{"formula": "orthorhombic CsK2BO3", "sg": "Pmmn, No. 59", "xc": "ML-r2SCAN", "mh* along c [m0]": 9.0}
{"formula": "hexagonal Ba6Zr6Ga19Fe3 intermetallic", "sg": "P63/mmc, No. 194", "xc": "ML-r2SCAN", "universal anisotropy index A^U": 0.090}